Machine-learning estimates for materials that may not exist (not calculations):

ML-HSE06 run on CsRe3Br10 (C2/m, monoclinic) finished: bandgap calculated with spin–orbit coupling (SOC) = 1.58 eV
ML-r²SCAN run on CuTaPt4 (C2/m, monoclinic) finished: ρ0 × λ = 12.4 ×10⁻¹⁶ Ω m²
ML-r2SCAN+U run on LaUMoTe6 (P-31c) finished: c-axis hole effective mass = 1.62 m₀
ML-r2SCAN+rVV10 shifted to the HSE06 gap run on NiCoCrNbO6 (R3, rhombohedral) finished: birefringence in the long-wavelength limit = 0.043